Estimated by a model fitted to DFT

| formula | system | theory | binding energy of the pair in charge state +1 [eV] |
|---|---|---|---|
| rutile TiO2 | Si in place of one O atom paired with a H atom at an interstitial site | ML-HSE06 | 0.54 |